{"formula": "KBa4P3O", "sg": "I4/mcm", "xc": "ML-r2SCAN+rVV10", "effective mass of a hole (m*h) [m₀]": 1.0}
{"formula": "LiUSiO5", "sg": "C2/c", "xc": "ML-r2SCAN+U", "effective mass of a hole (m*h) [m₀]": 32}
{"formula": "BrRb4MnPO4·Rb2O", "sg": "Pnma", "xc": "ML-r2SCAN+U+rVV10", "effective mass of a hole (m*h) [m₀]": 16}
{"formula": "Pb2HfF8", "sg": "C2/m", "xc": "ML-r2SCAN+U", "effective mass of a hole (m*h) [m₀]": 2.4}
{"formula": "Ti5O8", "sg": "P1", "xc": "ML-r2SCAN+U", "effective mass of a hole (m*h) [m₀]": 10}
{"formula": "C8H4Br6", "sg": "P21/c", "xc": "ML-r2SCAN+rVV10", "effective mass of a hole (m*h) [m₀]": 4}
{"formula": "Al2WO6", "sg": "P4_2/mnm", "xc": "ML-r2SCAN+U", "effective mass of a hole (m*h) [m₀]": 1.7}
{"formula": "BaAcInS4", "sg": "P2_1/m", "xc": "ML-r2SCAN+rVV10", "effective mass of a hole (m*h) [m₀]": 0.7}
{"formula": "MgNi3O8", "sg": "Cm", "xc": "ML-r2SCAN+U", "effective mass of a hole (m*h) [m₀]": 4}
{"formula": "Mg3Be10Zn3Pd10O26", "sg": "P-1", "xc": "ML-r2SCAN, averaged at 300 K, over all directions", "direction-averaged hole mass [m₀]": 2.9}
{"formula": "Li6LaAs3", "sg": "R-3m", "xc": "ML-r2SCAN+rVV10, without spin-orbit coupling, averaged at 300 K, over all directions", "direction-averaged hole mass [m₀]": 0.5}
{"formula": "C24H20I8N2", "sg": "P-1", "xc": "ML-r2SCAN+rVV10", "effective mass of a hole (m*h) [m₀]": 3.2}
{"formula": "Sr2TmSbO6", "sg": "P21/c", "xc": "ML-r2SCAN+U", "effective mass of a hole (m*h) [m₀]": 4}
{"formula": "GaAsSe4", "sg": "P4/n", "xc": "ML-r2SCAN+rVV10", "effective mass of a hole (m*h) [m₀]": 1.2}
{"formula": "Li2SrSnCl6", "sg": "R3", "xc": "ML-r2SCAN+rVV10", "effective mass of a hole (m*h) [m₀]": 4}
{"formula": "Cs2CuTaSe4", "sg": "Fddd", "xc": "ML-r2SCAN", "effective mass of a hole (m*h) [m₀]": 2.5}
{"formula": "InDyP2", "sg": "R3m", "xc": "ML-r2SCAN", "effective mass of a hole (m*h) [m₀]": 0.4}
{"formula": "La2I2BrClF2", "sg": "R3m", "xc": "ML-r2SCAN+rVV10", "effective mass of a hole (m*h) [m₀]": 1.7}
{"formula": "ZnInBS4", "sg": "Imma", "xc": "ML-r2SCAN", "effective mass of a hole (m*h) [m₀]": 0.9}
{"formula": "BaCaLu2Si2O9", "sg": "I41/amd", "xc": "ML-r2SCAN", "effective mass of a hole (m*h) [m₀]": 4}
{"formula": "GaTi2TaO8", "sg": "P21/m", "xc": "ML-r2SCAN", "effective mass of a hole (m*h) [m₀]": 3.2}
{"formula": "Ba2GdWO6", "sg": "C2/m", "xc": "ML-r2SCAN+U", "effective mass of a hole (m*h) [m₀]": 4}
{"formula": "NaY2AgS4", "sg": "Imma", "xc": "ML-r2SCAN+rVV10", "effective mass of a hole (m*h) [m₀]": 0.8}
{"formula": "HgZnSe2", "sg": "Pna2_1", "xc": "ML-HSE06 with spin-orbit coupling where it matters, averaged at 300 K, over all directions", "avg. mh* at the HSE06 level [m₀]": 0.7}